Surrogate-model predictions for real and hypothetical materials

When SrP2 (I41/amd) is calculated with ML-r2SCAN meta-GGA, the shear modulus G is 24.2 GPa.
When Y2Ag3Cu (R-3m) is calculated with ML-r2SCAN, quasi-harmonic to first order, the average linear CTE at 300 K (r2SCAN) is 15.7 ppm/K.